Neural-network predictions for materials that may not exist.

ML-HSE06 + SOC predicts that the In0.75Al0.1875Ga0.0625As/GaSb0.5625As0.4375 heterojunction, pseudomorphic on GaSb(001) (remark: this method failed a lab check) has a conduction-band offset (GaAs0.4375Sb0.5625 minus In0.75Al0.1875Ga0.0625As) of 0.25 eV.
ML-HSE06 + SOC gives GaSb/GaAs0.5Sb0.5 on GaSb(001) (remark: this method failed a lab check) a conduction-band offset (GaAs0.5Sb0.5 minus GaSb) of -0.44 eV.
ML-HSE06 + SOC gives In0.0625Al0.8125Ga0.125P/GaAs on GaAs(001) (remark: this method failed a lab check) a conduction-band offset (GaAs minus In0.0625Al0.8125Ga0.125P) of 0.21 eV.
ML-HSE06 + SOC gives InAs0.1875P0.8125/AlP on AlAs(001) (remark: this method failed a lab check) a conduction-band offset (AlP minus InAs0.1875P0.8125) of -0.02 eV.
ML-HSE06 + SOC predicts that the Sn0.03125Ge0.96875/Ga0.75In0.25As heterojunction, pseudomorphic on Si(110) (remark: this method failed a lab check) has a conduction-band offset (In0.25Ga0.75As minus Ge0.96875Sn0.03125) of 0.04 eV.
ML-HSE06 + SOC gives the GaSb/Zn0.25Cd0.3125Mg0.4375S0.75Se0.25 heterojunction, pseudomorphic on InP(001) (remark: this method failed a lab check) a conduction-band offset (Zn0.25Cd0.3125Mg0.4375S0.75Se0.25 minus GaSb) of -0.28 eV.
ML-HSE06 + SOC predicts that the In0.375Ga0.625As0.4375Sb0.5625/Ga0.25Al0.75Sb heterojunction, pseudomorphic on InP(001) (remark: this method failed a lab check) has a conduction-band offset (Al0.75Ga0.25Sb minus In0.375Ga0.625As0.4375Sb0.5625) of 0.51 eV.
ML-HSE06 + SOC gives the Mg0.6875Cd0.3125S/Al0.875Ga0.125As0.8125P0.1875 heterojunction, pseudomorphic on GaAs(110) (remark: this method failed a lab check) a conduction-band offset (Al0.875Ga0.125As0.8125P0.1875 minus Cd0.3125Mg0.6875S) of 0.22 eV.
ML-HSE06 + SOC gives the Ga0.1875In0.8125As/Al0.75In0.25Sb heterojunction, pseudomorphic on InP(001) (remark: this method failed a lab check) a conduction-band offset (In0.25Al0.75Sb minus In0.8125Ga0.1875As) of 0.97 eV.
ML-HSE06 + SOC predicts that the GaSb/Hg0.1875Cd0.8125S0.375Se0.625 heterojunction, pseudomorphic on InP0.5Sb0.5(001) (remark: this method failed a lab check) has a conduction-band offset (Hg0.1875Cd0.8125S0.375Se0.625 minus GaSb) of -0.67 eV.
ML-HSE06 + SOC gives In0.1875Ga0.8125As0.75P0.25/Al0.625Ga0.375As0.625Sb0.375 on GaAs(001) (remark: this method failed a lab check) a conduction-band offset (Al0.625Ga0.375As0.625Sb0.375 minus In0.1875Ga0.8125As0.75P0.25) of 0.27 eV.
ML-HSE06 + SOC predicts that the Al0.9375In0.0625Sb/GaSb0.3125As0.6875 heterojunction, pseudomorphic on GaAs0.1875Sb0.8125(001) (remark: this method failed a lab check) has a conduction-band offset (GaAs0.6875Sb0.3125 minus In0.0625Al0.9375Sb) of -0.83 eV.
ML-HSE06 + SOC predicts that CdTe/Cd0.5625Mg0.4375Te on CdTe(110) (remark: this method failed a lab check) has a conduction-band offset (Cd0.5625Mg0.4375Te minus CdTe) of 0.37 eV.
ML-HSE06 + SOC gives the Ga0.5In0.5As/Zn0.25Mg0.75S0.6875Se0.3125 heterojunction, pseudomorphic on GaAs(001) (remark: this method failed a lab check) a conduction-band offset (Zn0.25Mg0.75S0.6875Se0.3125 minus In0.5Ga0.5As) of 0.77 eV.
ML-HSE06 + SOC predicts that the In0.625Al0.1875Ga0.1875As/GaSb0.9375As0.0625 heterojunction, pseudomorphic on InP(001) (remark: this method failed a lab check) has a conduction-band offset (GaAs0.0625Sb0.9375 minus In0.625Al0.1875Ga0.1875As) of 0.70 eV.
ML-HSE06 + SOC predicts that the In0.875Al0.125As0.4375Sb0.5625/Al0.625In0.375As heterojunction, pseudomorphic on Al0.4375Ga0.5625Sb(001) (remark: this method failed a lab check) has a conduction-band offset (In0.375Al0.625As minus In0.875Al0.125As0.4375Sb0.5625) of 0.28 eV.
ML-HSE06 + SOC predicts that the GaAs0.75P0.0625Sb0.1875/Ga0.75In0.25As heterojunction, pseudomorphic on GaAs(110) (remark: this method failed a lab check) has a conduction-band offset (In0.25Ga0.75As minus GaAs0.75P0.0625Sb0.1875) of -0.25 eV.
ML-HSE06 + SOC gives AlSb/InP0.5625Sb0.4375 on GaSb(110) (remark: this method failed a lab check) a conduction-band offset (InP0.5625Sb0.4375 minus AlSb) of -0.91 eV.
ML-HSE06 + SOC predicts that the Ga0.5In0.5As/Ga0.6875Al0.3125P heterojunction, pseudomorphic on GaP(110) (remark: this method failed a lab check) has a conduction-band offset (Al0.3125Ga0.6875P minus In0.5Ga0.5As) of 0.59 eV.
ML-HSE06 + SOC predicts that In0.6875Ga0.3125As/In0.5625Al0.4375As0.9375P0.0625 on In0.0625Al0.8125Ga0.125As0.9375Sb0.0625(001) (remark: this method failed a lab check) has a conduction-band offset (In0.5625Al0.4375As0.9375P0.0625 minus In0.6875Ga0.3125As) of 0.57 eV.
ML-HSE06 + SOC predicts that the Ga0.5625In0.4375As/In0.375Al0.625As0.5Sb0.5 heterojunction, pseudomorphic on Zn0.9375Cd0.0625S(001) (remark: this method failed a lab check) has a conduction-band offset (In0.375Al0.625As0.5Sb0.5 minus In0.4375Ga0.5625As) of 0.09 eV.
ML-HSE06 + SOC predicts that the In0.25Ga0.75As0.6875Sb0.3125/CdS heterojunction, pseudomorphic on InP(001) (remark: this method failed a lab check) has a conduction-band offset (CdS minus In0.25Ga0.75As0.6875Sb0.3125) of -0.16 eV.
ML-HSE06 + SOC gives In0.5625Ga0.4375As0.5P0.5/Si0.5625Ge0.4375 on InP(110) (remark: this method failed a lab check) a conduction-band offset (Si0.5625Ge0.4375 minus In0.5625Ga0.4375As0.5P0.5) of -0.12 eV.
ML-HSE06 + SOC gives the Ga0.875In0.125P/GaP0.4375As0.5625 heterojunction, pseudomorphic on GaAs(001) (remark: this method failed a lab check) a conduction-band offset (GaAs0.5625P0.4375 minus In0.125Ga0.875P) of 0.12 eV.
ML-HSE06 + SOC gives the AlSb0.4375As0.5625/Al0.5In0.5As heterojunction, pseudomorphic on GaSb(110) (remark: this method failed a lab check) a conduction-band offset (In0.5Al0.5As minus AlAs0.5625Sb0.4375) of -0.67 eV.
ML-HSE06 + SOC gives Al0.9375Ga0.0625P0.25Sb0.75/In0.625Al0.375As on InP(110) (remark: this method failed a lab check) a conduction-band offset (In0.625Al0.375As minus Al0.9375Ga0.0625P0.25Sb0.75) of -0.38 eV.
ML-HSE06 + SOC predicts that the Al0.6875In0.3125P/GaAs0.1875P0.375Sb0.4375 heterojunction, pseudomorphic on GaAs(110) (remark: this method failed a lab check) has a conduction-band offset (GaAs0.1875P0.375Sb0.4375 minus In0.3125Al0.6875P) of 0.17 eV.
ML-HSE06 + SOC gives the MgTe0.25S0.75/AlSb0.625As0.375 heterojunction, pseudomorphic on Si0.03125Ge0.84375Sn0.125(001) (remark: this method failed a lab check) a conduction-band offset (AlAs0.375Sb0.625 minus MgS0.75Te0.25) of -0.06 eV.
ML-HSE06 + SOC predicts that the AlSb/Al0.1875In0.8125Sb heterojunction, pseudomorphic on GaSb(110) (remark: this method failed a lab check) has a conduction-band offset (In0.8125Al0.1875Sb minus AlSb) of -0.41 eV.
ML-HSE06 + SOC predicts that the AlSb0.25As0.75/Ga0.125Al0.875Sb heterojunction, pseudomorphic on AlSb(001) (remark: this method failed a lab check) has a conduction-band offset (Al0.875Ga0.125Sb minus AlAs0.75Sb0.25) of 0.62 eV.
ML-HSE06 + SOC predicts that In0.75Ga0.25P/MgSe on ZnTe(001) (remark: this method failed a lab check) has a conduction-band offset (MgSe minus In0.75Ga0.25P) of 0.87 eV.
ML-HSE06 + SOC predicts that the GaSb0.25As0.75/Al0.8125Ga0.1875As0.75P0.25 heterojunction, pseudomorphic on AlAs0.5625Sb0.4375(001) (remark: this method failed a lab check) has a conduction-band offset (Al0.8125Ga0.1875As0.75P0.25 minus GaAs0.75Sb0.25) of 0.25 eV.